Approximate values: calculated results with some random noise added.

The value we adopt for the approximate r2SCAN+rVV10 with HSE06 band edges conduction band discontinuity ΔEc (positive if higher in the top layer) of LaOCl/HfNCl bilayer is about 1.7 eV.
If you need the metastable (-/2-) charge transition level above the VBM for a N_O-Zn_Sn pair in rutile stannic oxide, approximate HSE06 gives 1.69 eV.
[approximate r2SCAN+rVV10 with HSE06 band edges] The valence band discontinuity ΔEv (positive if higher in the film) for La2O3 (0001) (P-3m1) grown on Te2O5 (001) (P2_1) is about 0.72 eV.
Here the binding energy of the complex (positive = bound) for neutral pair from neutral constituents for a vacancy of O next to interstitial H in monoclinic ZrO2 (P21/c) (remark: the atom fills the vacancy) is given by approximate HSE06 as about 3.25 eV.
In this work, the upper limit of the migration energy within the (0 1 0) plane for fluorine diffusing interstitially in ordered Hf0.5Zr0.5O2 (Pc, monoclinic, ordered ferroelectric, q=-1) at the approximate r²SCAN level is about 1.15 eV.
Within the approximate r²SCAN approximation, the vacancy–solute binding energy (positive values indicate attraction) for V_Cu-mediated Ta_Cu diffusion in copper (Cu) (Fm-3m, cubic, fcc) takes the value about 0.09 eV.
Using approximate r2SCAN+rVV10 with HSE06 band edges, we find that the n-type barrier height for Ni3Se2 (01-12) (R32) on a BaAgP (10-10) (P6_3/mmc) substrate (remark: this method failed a lab check: a barrier's change between two metals on one substrate) is about 0.76 eV.
Density functional theory with approximate HSE06+SOC puts the valence band discontinuity ΔEv (positive if higher in the first layer) for the interface of GaP with In0.125Al0.125Ga0.75P on a (001) GaP substrate at -0.01 eV.
The approximate r²SCAN energy of the highest-lying transition state in which the impurity atom moves for V_Co-mediated Ta_Co diffusion in cobalt disilicide (CoSi2) (Fm-3m, cubic, fluorite-type) is 2.5 eV.
The approximate HSE06 metastable (4+/3+) charge transition level below the CBM for a Ge_Ga-S_O pair in beta-gallia is about 4.49 eV.
This section concerns tin incorporated in the film on the Si site surrounded by 4 Ti and 3 Si atoms (site 10) in wide sample 10 of silicon contacted with amorphous Ti0.50Si0.50, whose ΦBn shift in approximate HSE06+SOC (Ansatz) is about 0.0 eV.
At the approximate HSE06+SOC level, the valence band discontinuity ΔEv (positive if higher in the first layer) for In0.6875Al0.3125As0.75Sb0.25/In0.9375Ga0.0625As0.8125Sb0.1875 on GaSb(001) is -0.2 eV.
The approximate r²SCAN prediction for the E(Ge site, 3rd atomic layer of Ge) − E(main interface site) of substitutional Zn on Ge or Si sites at the Si0.5Ge0.5/Ge(001) interface (1.55 x 10^14 cm^-2) (remark: the alloy is an ordered stand-in) is about 0.07 eV.
